Machine-learning estimates, not calculations

monoclinic hafnium(IV) oxide [P2$_1$/c, #14], P diffusing interstitially, +1 charge state by ML-estimated r²SCAN → migration barrier 2.31 eV
GaAs [F-43m], C migration by the interstitial mechanism, zinc-blende, charge +2 by ML-estimated r²SCAN → migration barrier 1 eV
bulk 2H-moly disulfide [P6$_3$/mmc, #194], H diffusing interstitially, +1 charge state by ML-r²SCAN → migration barrier 0.54 eV
3C-carborundum [F$\bar{4}$3m, #216], vacancy-mediated Ti diffusion on the Si sublattice, -1 charge state by ML-predicted HSE → migration barrier 4.56 eV
zincblende zinc monosulfide [F$\bar{4}$3m, #216], vacancy-mediated Sn diffusion on the Zn sublattice, -2 charge state by estimated HSE → migration barrier 1.58 eV
GaSb [F-43m], Mn migration by the interstitial mechanism, zinc-blende, charge +2 by surrogate r²SCAN → migration barrier 0.62 eV
tetragonal zirconium(IV) oxide [P4$_2$/nmc, #137], W diffusing interstitially, neutral by ML-r²SCAN → migration barrier 1.8 eV
rutile tin(IV) oxide [P4$_2$/mnm, #136], In diffusing interstitially, +1 charge state by estimated r²SCAN → migration barrier 0.58 eV
magnesium monoxide, vacancy-mediated Sb diffusion on the Mg sublattice, -1 charge state by estimated r²SCAN → migration barrier 2.76 eV
Y2O3 [Ia-3], W migration by the interstitial mechanism, bixbyite, charge 0 by ML-estimated r²SCAN → migration barrier 1.7 eV
germanium, Ta diffusing interstitially, neutral by ML-predicted r²SCAN → migration barrier 1.77 eV